Pd3Au4 intermetallic in No. 139, (1 1 0) face by ML-RPBE → RPBE adsorption energy of OH 1.16 eV
TiPd2Cu intermetallic in No. 123, (2 0 3) face by an ML model of the study of adsorption in HSE06 (starting from r2SCAN+rVV10's structures) → energy of adsorption of CO from the Heyd–Scuseria–Ernzerhof (HSE06) functional -1.46 eV
sodium zirconium cobalt oxide (NaZr6Co3O10) in No. 8, (0 1 0) face by ML-RPBE → Ead of Cl using RPBE -2.27 eV
CaPtIn intermetallic in No. 62, (2 1 0) face by ML-r²SCAN → ΔE_C* (r2SCAN) 3.58 eV
(0 0 1) Ti(SiO3)2 surface in No. 14 by an ML model of the study of adsorption in HSE06 (starting from r2SCAN's structures) → energy of adsorption of CO from the Heyd–Scuseria–Ernzerhof (HSE06) functional -0.43 eV
V4W5Mo2 intermetallic in No. 12, (1 0 0) face by ML-RPBE → Ead of H using RPBE -0.83 eV
(1 0 1) nickel orthoborate surface in No. 58 by ML-RPBE → RPBE adsorption energy of OH 1.29 eV
(1 1 8) Ca8La6Si9Ni3Pd24 surface in No. 115 by ML-RPBE → Ead of H using RPBE -0.50 eV
CdIn2GeP4 in I-4, (100) surface by an ML model of the study of adsorption in HSE06+D4 (starting from r2SCAN+rVV10's structures) → hydrogen adsorption energy E_ads at the HSE06-D4 level -0.35 eV
(1 0 1) trirutile iron tellurate surface by an ML model of the study of adsorption in HSE06 (starting from r2SCAN's structures) → energy of adsorption of OH from the Heyd–Scuseria–Ernzerhof (HSE06) functional 1.54 eV
MoB in P4/nmm, (001) surface by ML-RPBE → Ead of H using RPBE -0.20 eV
Ta3In in I4/m, (210) surface by an ML model of the study of adsorption in HSE06 (starting from r2SCAN's structures) → energy of adsorption of CH3 from the Heyd–Scuseria–Ernzerhof (HSE06) functional -0.21 eV
(1 0 0) Cu2ZnSiSn2Se2 surface in No. 5 by an ML model of the study of adsorption in HSE06 (starting from r2SCAN's structures) → DFT-HSE06 adsorption energy of atomic hydrogen 0.51 eV
lutetium lanthanum arsenide (LuLaAs2) in No. 141, (1 0 0) face by ML-BEEF-vdW, on RPBE's structures → O adsorption energy (BEEF-vdW) -0.11 eV
Ni2Ag2Mg3Sn intermetallic in No. 166, (01-18) face by ML-RPBE → Ead of H using RPBE -0.33 eV
VRuRhGa in F-43m, (110) surface by an ML model of the study of adsorption in HSE06 (starting from r2SCAN's structures) → energy of adsorption of NH3 from the Heyd–Scuseria–Ernzerhof (HSE06) functional -1.06 eV
TaNi3 intermetallic in No. 139, (1 1 2) face by ML-RPBE → Ead of O using RPBE -0.85 eV
(1 1 0) InCo2Cu6AgTe6Se9 surface in No. 99 by ML-RPBE → RPBE adsorption energy of CO -0.68 eV
(02-21) Zr8BC3N4 surface in No. 166 by an ML model of the study of adsorption in HSE06 (starting from r2SCAN's structures) → DFT-HSE06 adsorption energy of atomic hydrogen -0.47 eV
ScMn4Sn2 intermetallic in No. 58, (1 1 0) face by ML-RPBE → Ead of H using RPBE -0.60 eV
aluminum boride (Al3B8) in No. 6, (1 0 -1) face by ML-r²SCAN → ΔE_N* (r2SCAN) -1.39 eV
(0 1 1) CdZnSeS surface in No. 33 by an ML model of the study of adsorption in HSE06 (starting from r2SCAN+rVV10's structures) → DFT-HSE06 adsorption energy of atomic sulfur 1.04 eV
NbCuSn intermetallic in No. 62, (2 1 0) face by an ML model of the study of adsorption in HSE06+D4 (starting from r2SCAN's structures) → ΔE_ads(CO) at the HSE06-D4 level -1.97 eV
Y4FeAg intermetallic in No. 15, (0 0 1) face by an ML model of the study of adsorption in HSE06+D4 (starting from r2SCAN's structures) → hydrogen adsorption energy E_ads at the HSE06-D4 level -1.14 eV
titanium nitride (Ti5N4) in No. 2, (2 0 -3) face by an ML model of the study of adsorption in HSE06+D4 (starting from r2SCAN's structures) → oxygen adsorption energy E_ads at the HSE06-D4 level -2.68 eV
Hf2FeLi in Fm-3m, (110) surface by an ML model of the study of adsorption in HSE06 (starting from r2SCAN's structures) → DFT-HSE06 adsorption energy of atomic hydrogen -1.14 eV
Ca2Rh3Ga5 intermetallic in No. 72, (1 0 1) face by ML-RPBE → Ead of N using RPBE 0.31 eV
nickel tin telluride (Ni2Sn4Te) in No. 166, (10-17) face by ML-RPBE → Ead of Cl using RPBE -0.59 eV
ZrAs2 in Pnma, (210) surface by an ML model of the study of adsorption in HSE06 (starting from r2SCAN's structures) → DFT-HSE06 adsorption energy of atomic hydrogen 0.04 eV
Fr2Cs3Mg5Sn15 intermetallic in No. 52, (0 1 0) face by an ML model of the study of adsorption in HSE06 (starting from r2SCAN+rVV10's structures) → DFT-HSE06 adsorption energy of atomic hydrogen 0.09 eV
(1 0 0) Sr2MnSi2HgO8 surface in No. 216 by an ML model of the study of adsorption in HSE06 (starting from r2SCAN's structures) → DFT-HSE06 adsorption energy of atomic hydrogen -1.12 eV
Zr3IrMn4 in C2/m, (110) surface by ML-RPBE → Ead of N using RPBE -2.11 eV